# Machine-learning estimates for possibly hypothetical materials (not calculations)

## La$_{5}$GaTe$_{4}$ (I4/m, tetragonal)
ML-r2SCAN+rVV10 results
first (lowest) plasmon energy: 12 eV

## LaAuZn$_{2}$ (Cmcm, orthorhombic)
ML-r2SCAN results
first (lowest) plasmon energy: 12 eV

## SrGa$_{2}$Al$_{9}$ (P6/mmm, hexagonal)
ML-r2SCAN results
first (lowest) plasmon energy: 14 eV

## YNiBP (P4/nmm, tetragonal)
ML-r2SCAN results
first (lowest) plasmon energy: 18 eV

## Ta5W4Zn (P4/mmm)
ML-r2SCAN results
first (lowest) plasmon energy: 23 eV

## HfTa2W4 (R-3m)
ML-r2SCAN results
first (lowest) plasmon energy: 22 eV

## SrPd2Si2 (C2/m)
ML-r2SCAN results
first (lowest) plasmon energy: 14 eV

## Y$_{2}$GaAl$_{3}$ (Cmmm, orthorhombic)
ML-r2SCAN results
first (lowest) plasmon energy: 14 eV

## Mg$_{4}$Ir$_{2}$SnGa (P$\bar{6}$m2, hexagonal)
ML-r2SCAN results
first (lowest) plasmon energy: 15 eV

## Y4Bi2AsSb (P2/m)
ML-r2SCAN+rVV10 results
first (lowest) plasmon energy: 15 eV

## LaRhFe (Pnma, orthorhombic)
ML-r2SCAN results
first (lowest) plasmon energy: 11 eV

## Mg8ZnAg4 (Pm-3m)
ML-r2SCAN results
first (lowest) plasmon energy: 9 eV

## LaMgCuGa$_{2}$ (I$\bar{4}$m2, tetragonal)
ML-r2SCAN results
first (lowest) plasmon energy: 13 eV

## Zr$_{4}$NiZnC$_{2}$ (P$\bar{6}$m2, hexagonal)
ML-r2SCAN results
first (lowest) plasmon energy: 15 eV

## Ca2Ni3CuSb4 (P-4m2)
ML-r2SCAN results
first (lowest) plasmon energy: 15 eV

## Co$_{3}$Sb$_{2}$ (P$\bar{4}$m2, tetragonal)
ML-r2SCAN results
first (lowest) plasmon energy: 18 eV

## Cu$_{3}$Nb$_{2}$ (R$\bar{3}$m, rhombohedral)
ML-r2SCAN results
first (lowest) plasmon energy: 15 eV

## Pd2AuCd8 (Immm)
ML-r2SCAN results
first (lowest) plasmon energy: 9 eV

## ZrNi$_{4}$Ga$_{3}$ (R$\bar{3}$m, rhombohedral)
ML-r2SCAN results
first (lowest) plasmon energy: 16 eV

## LaZr$_{2}$Zn$_{2}$AgAu$_{2}$ (Pmma, orthorhombic)
ML-r2SCAN results
first (lowest) plasmon energy: 13 eV

## LaMn$_{12}$Al$_{2}$Ni$_{2}$Mo (R$\bar{3}$, rhombohedral)
ML-r2SCAN results
first (lowest) plasmon energy: 15 eV

## Zr$_{3}$Ta$_{2}$AlC (Fd$\bar{3}$m, cubic)
ML-r2SCAN results
first (lowest) plasmon energy: 18 eV

## TaAu$_{4}$Zn$_{3}$ (P4/mmm, tetragonal)
ML-r2SCAN results
first (lowest) plasmon energy: 12 eV

## V$_{2}$Rh$_{3}$Pt$_{3}$ (Pm, monoclinic)
ML-r2SCAN results
first (lowest) plasmon energy: 13 eV

## Ba4YZrAlV6Fe3 (Cm)
ML-r2SCAN results
first (lowest) plasmon energy: 10 eV

## LaY$_{12}$Te$_{3}$Pd$_{3}$S$_{2}$ (R$\bar{3}$m, rhombohedral)
ML-r2SCAN results
first (lowest) plasmon energy: 13 eV

## YAu$_{5}$Al$_{2}$ (Immm, orthorhombic)
ML-r2SCAN results
first (lowest) plasmon energy: 12 eV

## Sc$_{7}$Al$_{9}$V$_{6}$GaSn$_{7}$ (Pn$\bar{3}$m, cubic)
ML-r2SCAN results
first (lowest) plasmon energy: 16 eV

## Pd$_{2}$InBe (P2$_{1}$, monoclinic)
ML-r2SCAN results
first (lowest) plasmon energy: 13 eV

## Ta$_{10}$Ga$_{7}$ (P$\bar{3}$1m, trigonal)
ML-r2SCAN results
first (lowest) plasmon energy: 20 eV

## Cr$_{5}$Se (Imm2, orthorhombic)
ML-r2SCAN+rVV10 results
first (lowest) plasmon energy: 18 eV

## Tm$_{15}$V$_{5}$Te$_{8}$O$_{21}$ (Fmm2, orthorhombic)
ML-r2SCAN results
first (lowest) plasmon energy: 9 eV